Compound	Space group	Functional	700–1350 nm absorption cross section per volume of a sphere in water in the small-particle limit [μm²/μm³]
PdRu2	Immm	ML-DFT-r2SCAN	1.73
Ca2AuGa	C2/m	ML-DFT-r2SCAN	5.97
CaMgGa2Ge2	P4mm	ML-DFT-r2SCAN	4.65
MgZr6MnF2	Pm-3m	ML-DFT-r2SCAN	4.67
Sc4AsTe3	Cmmm	ML-DFT-r2SCAN	13.8
ReNi4SnPb22	Fd-3m	ML-DFT-r2SCAN	2.72
BaAu2Zn3	C2/m	ML-DFT-r2SCAN	3.82
RhNi2Ga3	P-3m1	ML-DFT-r2SCAN	8.8
Ca2CuAu4Zn3	P-4m2	ML-DFT-r2SCAN	3.05
Sc6Sn2As	Amm2	ML-DFT-r2SCAN	5.71
CoRh3As4	F-43m	ML-DFT-r2SCAN	5.29
SrMg4AgPt2	R-3m	ML-DFT-r2SCAN	3.84
Sc4GaPPd2Pt2	C2/m	ML-DFT-r2SCAN	6.24
DyNi2B2P	I4/mmm	ML-DFT-r2SCAN	7.63
Mg4Cu3	P6/mmm	ML-DFT-r2SCAN	1.98
CaY2SnC	P4/mmm	ML-DFT-r2SCAN	4.71
SrAgSn2	Cmcm	ML-DFT-r2SCAN	7.24
Cr5W4B	Cm	ML-DFT-r2SCAN	3.24
Y4Sc2Ga5	P2/m	ML-DFT-r2SCAN	6.19
TiMoS	P-62m	ML-DFT-r2SCAN	3.56
Ca2Pd3Ge5	Amm2	ML-DFT-r2SCAN	5.33
InFeGa2	P21/c	ML-DFT-r2SCAN	3.33
Co7Al11	R-3m	ML-DFT-r2SCAN	6.29
LaMg4Ir	Pbam	ML-DFT-r2SCAN	5.16
Ca12InAgRu10	Immm	ML-DFT-r2SCAN	5.93
Mg2Nb2ZnCu5Pd2	R-3m	ML-DFT-r2SCAN	4.39
SrGe4Pd2Au2F	I-4m2	ML-DFT-r2SCAN	5.48
Zr4NiRu3	Im-3m	ML-DFT-r2SCAN	5.09
Ti6Ru2AsTe3	C2/m	ML-r2SCAN+rVV10	4.44
CaRhSi	Pnma	ML-DFT-r2SCAN	6.55
TiTa6Al2	C2/m	ML-DFT-r2SCAN	4.05
SrMnNi	P4/nmm	ML-DFT-r2SCAN	6.74